These calculated values have been blurred a little, so none is exact

According to approximate hybrid DFT (HSE06), a defect pair of carbon on the nitrogen site and a missing nitrogen atom in AlN has a pairing energy for neutral defects (positive if bound) of 3.65 eV.
According to approximate hybrid DFT (HSE06), Mg on Si's site next to interstitial H in alpha-quartz SiO2 (space group P3221) (remark: the host may rearrange around Mg_Si–H_i(+1); the host may rearrange around Mg_Si(0)) has a pairing energy for (Mg_Si-H_i)^{•} formed from Mg_Si^{×} + H_i^{•} (positive if bound) of 1.9 eV.
According to approximate hybrid DFT (HSE06), a defect pair of carbon on the oxygen site and germanium on the gallium site in beta-Ga2O3 (space group C2/m) has a pairing energy for Fermi level in the middle of the gap (positive if bound) of -0.21 eV.
According to approximate hybrid DFT (HSE06), a defect pair of a substitutional tin atom and a hydrogen interstitial in Si has a pairing energy for (Sn_Si-H_i)^{•} formed from Sn_Si^{×} + H_i^{•} (positive if bound) of -0.35 eV.
At the approximate hybrid DFT (HSE06) level, N on O's site next to S on O's site in monoclinic HfO2 (space group P21/c) (remark: N_O–S_O(+5) may not be converged; the host may rearrange around N_O(+3); a level of N_O–S_O may be missing) shows a pairing energy for (N_O-S_O)^{•••••} formed from N_O^{•••} + S_O^{••} (positive if bound) of 1.76 eV.
At the approximate hybrid DFT (HSE06) level, Mg on Sc's site next to a vacancy of Sc in cubic Sc2O3 (space group Ia-3) (remark: the host may rearrange around v_Sc(+1)) shows a pairing energy for (Mg_Sc-V_Sc)^{×} formed from Mg_Sc′ + V_Sc^{•} (positive if bound) of 0.82 eV.
At the approximate hybrid DFT (HSE06) level, a defect pair of boron on the silicon site and a missing carbon atom in 3C-SiC (space group F-43m) shows a pairing energy for (B_Si-V_C)^{•} formed from B_Si′ + V_C^{••} (positive if bound) of 2.47 eV.
According to approximate hybrid DFT (HSE06), a vacancy of Al next to interstitial H in α-Al2O3 (space group R-3c) (remark: the host may rearrange around v_Al–H_i(+2); v_Al(+3) can rearrange into a lower defect; the host may rearrange around v_Al(+3); v_Al can rearrange into a lower defect) has a pairing energy for Fermi level at the valence band maximum (positive if bound) of 0.82 eV.
According to approximate hybrid DFT (HSE06), the bismuth–vacancy pair (E center) in Ge has a pairing energy for (Bi_Ge-V_Ge)^{×} formed from Bi_Ge^{•} + V_Ge′ (positive if bound) of 1.71 eV.
According to approximate hybrid DFT (HSE06), Si on Ga's site next to Sn on In's site in CuAu-I ordered InGaAs2 (space group P-4m2) (an ordered alloy) has a pairing energy for (Si_Ga-Sn_In)^{••} formed from Si_Ga^{•} + Sn_In^{•} (positive if bound) of -0.01 eV.
According to approximate hybrid DFT (HSE06), a defect pair of an oxygen-on-nitrogen antisite and a missing silicon atom in sinoite (Si2N2O) (remark: O_N–v_Si can rearrange into a lower defect; the host may rearrange around v_Si(-2); v_Si can rearrange into a lower defect) has a pairing energy for (O_N-V_Si)′ formed from O_N^{•} + V_Si′′ (positive if bound) of 3.4 eV.
At the approximate hybrid DFT (HSE06) level, a defect pair of a missing oxygen atom and a hydrogen interstitial in hexagonal La2O3 (remark: the atom fills the vacancy) shows a pairing energy for neutral defects (positive if bound) of 2.76 eV.
According to approximate hybrid DFT (HSE06), a defect pair of scandium on the hafnium site and tungsten on the hafnium site in monoclinic ordered Hf0.5Zr0.5O2 (space group Pc) (modeled as an ordered alloy) has a pairing energy for neutral defects (positive if bound) of 2.76 eV.
According to approximate hybrid DFT (HSE06), a defect pair of magnesium on the indium site and molybdenum on the indium site in bixbyite In2O3 has a pairing energy for Fermi level at the conduction band minimum (positive if bound) of 0.51 eV.
According to approximate hybrid DFT (HSE06), a defect pair of chlorine on the oxygen site and zinc on the copper site in cuprite (Cu2O) has a pairing energy for (Cl_O-Zn_Cu)^{•} formed from Cl_O^{•} + Zn_Cu^{×} (positive if bound) of -0.03 eV.
According to approximate hybrid DFT (HSE06), a defect pair of hafnium on the zirconium site and tantalum on the zirconium site in monoclinic ZrO2 (space group P21/c) has a pairing energy for neutral defects (positive if bound) of 0.74 eV.
At the approximate hybrid DFT (HSE06) level, a defect pair of chlorine on the sulfur site and chlorine on the sulfur site in zinc-blende ZnS (space group F-43m) (remark: the host may rearrange around Cl_S–Cl_S(0)) shows a pairing energy for Fermi level at the conduction band minimum (positive if bound) of 1.07 eV.
At the approximate hybrid DFT (HSE06) level, a defect pair of carbon on the silicon site and germanium on the silicon site in β-Si3N4 (space group P63/m) (remark: the host may rearrange around C_Si–Ge_Si(-4); some electrons of C_Si–Ge_Si(-4) may be the host's own; C_Si–Ge_Si(-4) may not be converged; C_Si(-4) can rearrange into a lower defect; some electrons of C_Si(-4) may be the host's own; C_Si(-4) may not be converged) shows a pairing energy for Fermi level at the conduction band minimum (positive if bound) of -1.22 eV.
According to approximate hybrid DFT (HSE06), a defect pair of hafnium on the indium site and hafnium on the indium site in monoclinic InGaZnO4 (space group P2/m) (modeled as an ordered alloy) has a pairing energy for Fermi level in the middle of the gap (positive if bound) of 0.01 eV.
At the approximate hybrid DFT (HSE06) level, Y on Ca's site next to a vacancy of Ca in CaF2 (space group Fm-3m) (remark: the host may rearrange around v_Ca(0)) shows a pairing energy for neutral defects (positive if bound) of 7.75 eV.
According to approximate hybrid DFT (HSE06), a defect pair of beryllium on the gallium site and calcium on the gallium site in GaN (remark: the host may rearrange around Be_Ga–Ca_Ga(+1)) has a pairing energy for Fermi level at the valence band maximum (positive if bound) of 1.63 eV.
At the approximate hybrid DFT (HSE06) level, a defect pair of fluorine on the oxygen site and nitrogen on the oxygen site in rhombohedral LaAlO3 (space group R-3c) shows a pairing energy for neutral defects (positive if bound) of 3.88 eV.
According to approximate hybrid DFT (HSE06), a defect pair of oxygen on the arsenic site and oxygen on the arsenic site in AlAs (remark: the host may rearrange around O_As–O_As(-2)) has a pairing energy for (O_As-O_As)′′ formed from O_As′ + O_As′ (positive if bound) of 0.25 eV.
According to approximate hybrid DFT (HSE06), a defect pair of carbon on the sulfur site and niobium on the tungsten site in 2H-WS2 has a pairing energy for neutral defects (positive if bound) of -0.09 eV.
According to approximate hybrid DFT (HSE06), Re on W's site next to a vacancy of Se in 2H-WSe2 (space group P63/mmc) (remark: the donor level of Re_W is probably too deep) has a pairing energy for Fermi level at the conduction band minimum (positive if bound) of 1.05 eV.
According to approximate hybrid DFT (HSE06), an oxygen–silicon divacancy in zircon-type HfSiO4 (remark: v_O–v_Si can rearrange into a lower defect; v_Si(0) can rearrange into a lower defect; v_Si can rearrange into a lower defect) has a pairing energy for neutral defects (positive if bound) of 5.52 eV.
At the approximate hybrid DFT (HSE06) level, a defect pair of an arsenic-on-gallium antisite and a missing gallium atom in GaAs (remark: As_Ga–v_Ga can rearrange into a lower defect; v_Ga can rearrange into a lower defect) shows a pairing energy for (As_Ga-V_Ga)^{×} formed from As_Ga^{••} + V_Ga′′ (positive if bound) of 1.37 eV.
At the approximate hybrid DFT (HSE06) level, a defect pair of fluorine on the oxygen site and zinc on the tin site in rutile SnO2 (space group P42/mnm) shows a pairing energy for (F_O-Zn_Sn)^{×} formed from F_O^{•} + Zn_Sn′ (positive if bound) of 0.82 eV.
According to approximate hybrid DFT (HSE06), a defect pair of a substitutional arsenic atom and a carbon self-interstitial in diamond (C) has a pairing energy for (As_C-C_i)^{×} formed from As_C^{•} + C_i′ (positive if bound) of 4.5 eV.
At the approximate hybrid DFT (HSE06) level, a defect pair of chlorine on the sulfur site and rhenium on the molybdenum site in 2H-MoS2 (remark: the donor level of Re_Mo is probably too deep) shows a pairing energy for neutral defects (positive if bound) of 0.41 eV.
According to approximate hybrid DFT (HSE06), a defect pair of gallium on the tin site and yttrium on the tin site in alpha-SnO has a pairing energy for (Ga_Sn-Y_Sn)^{••} formed from Ga_Sn^{•} + Y_Sn^{•} (positive if bound) of 0.82 eV.
At the approximate hybrid DFT (HSE06) level, a defect pair of nitrogen on the oxygen site and a missing oxygen atom in anatase (TiO2) (remark: N_O–v_O(+1) is lower with its parts further apart; a level of N_O–v_O may be missing) shows a pairing energy for (N_O-V_O)^{•} formed from N_O′ + V_O^{••} (positive if bound) of 0.09 eV.